Machine-learning estimates, not calculations

compound	symmetry	case	functional	result
orthorhombic Si2N2O	-	single F atom replacing O in the first coordination shell of Ag on the Si sublattice	ML-predicted HSE06	pair binding energy at total charge 0 2.33 eV
2H-WS2	P63/mmc	Ti_W substitutional defect next to the Ta_W substitutional defect	surrogate HSE06	neutral complex dissociation energy -0.05 eV